At the ML-r²SCAN+rVV10 level, the (11-2) AlS2Br2 surface (space group C2/m) shows a γ_surf of 0.17 J m-2.

According to ML-r²SCAN+rVV10, amorphous Te4S88Se8 (remark: a learned potential made the glass) has an energy of formation from the elements of 0.08 eV/atom.

According to ML-DFT (r2SCAN), the (02-21) La2ErH18Ir3 surface (space group R-3m) has a γ_surf of 0.49 J m-2.

At the ML-r²SCAN+rVV10 with HSE06 band edges level, ZrSi2(010)/B6P(10-11) (remark: this method failed a lab check) shows an electron injection barrier of 1.40 eV.

At the ML-r²SCAN0 level, W2VAlO10 (space group P-4) shows a predicted VBM–CBM gap of 5.07 eV.

At the ML-r²SCAN with HSE06's shift level, amorphous Ta0.87Al0.08Hf0.05Ox (remark: a learned potential made the glass; this method failed a lab check) shows a predicted optical gap E_opt from Tauc extrapolation of 4.72 eV.

At the ML-r²SCAN+rVV10 level, Pd(001) on N-ended Ta2N(−12−11) (ε-Fe2N structure) (remark: this method failed a lab check) shows a work of separation of 4.04 J m-2.

At the ML-DFT (r2SCAN) level, the Al host with I solute at T = 800 K shows a Gibbs free energy of grain boundary segregation of -1.76 eV.

According to ML-DFT (r2SCAN), Rb2TiBr6O18 (space group C2) has a hole effective mass mp* of 12.0 m_e.

According to ML-DFT (r2SCAN), VSi2 on AlN(10-10) has an energy per unit interface area of 2.69 J m-2.

According to ML-r²SCAN+rVV10, a two-layer PtTeSe slab (remark: this method failed a lab check) has a work of separation of 0.387 J m-2.

According to ML-DFT (r2SCAN), LuSr3BN4 (space group P6_3/m) has an ε∞ (r2SCAN) of 5.24.